Approximate values from a learned model for possibly hypothetical materials

ML-r2SCAN+rVV10 gives Pa-3 RuTe2(110) on Pnma Ca3SiO(110), fit 3 an interface dipole (ID) of 1.79 eV.
ML-r2SCAN+rVV10 predicts that hexagonal Co(0001)/NaCl-type NaH(100) has an interface dipole (ID) of 3.50 eV.